Surrogate-model predictions

At the ML-estimated r2SCAN+rVV10 level, Mg(0001)/VN(001) (rock salt type) (remark: this method has passed no lab check, and failed one on pairs that react) shows an ideal work of separation (W_sep) of 1.5 J/m^2.
According to ML-estimated r2SCAN+rVV10, B2 NdCd(110) on C15 PrPt₂(110) has a separation work of 2.96 J/m^2.
At the ML-estimated r2SCAN+rVV10 level, cubic KBr(100) on rhombohedral KErTe₂(101̄4) shows a separation work of 0.48 J/m^2.
At the ML-estimated r2SCAN+rVV10 level, ε-Ni₃N(0001) on body-centered cubic W(111) shows a separation work of 5 J/m^2.
According to ML-estimated r2SCAN+rVV10, CuAu-type NbIr(101) on cubic CsCl(110) (remark: this method failed a lab check: work of separation) has a separation work of 0.68 J/m^2.
At the ML-estimated r2SCAN+rVV10 level, face-centered cubic Pt(100) on tetragonal MnPd(101) shows a separation work of 4.4 J/m^2.
According to ML-estimated r2SCAN+rVV10, Fm-3m CoSi2(111) on Cmcm ScGe(111) has a separation work of 2.37 J/m^2.
According to ML-estimated r2SCAN+rVV10, C15 PrPt₂(110) on Th3P4-type Th₃Sb₄(110) (remark: this method failed a lab check: work of separation) has a separation work of 2.33 J/m^2.
According to ML-estimated r2SCAN+rVV10, face-centered cubic Al(110) on tetragonal CuAlSe₂(110) (remark: this method failed a lab check: work of separation) has a separation work of 0.89 J/m^2.
According to ML-estimated r2SCAN+rVV10, Cr(110)/HfSiO₄(101) (zircon type) (remark: this method failed a lab check: a work of adhesion's change between two substrates) has an ideal work of separation (W_sep) of 1.63 J/m^2.
At the ML-estimated r2SCAN+rVV10 level, P63/mmc Ti(10-11) on Pm-3m KMgH3(110) (remark: this method failed a lab check: work of separation) shows a separation work of 1.84 J/m^2.
At the ML-estimated r2SCAN+rVV10 level, trigonal SiTe₂(101̄0) on MAX-phase Zr₂InN(101̄0) shows a separation work of 1.39 J/m^2.